Machine-learning estimates, not calculations

| formula | case | theory | pair binding energy for a Fermi level at the conduction band's bottom [eV] |
|---|---|---|---|
| polar orthorhombic HfO2 | nearest-neighbor pair of an extra, interstitial potassium atom and interstitial chromium | ML-estimated HSE06 | 0.49 |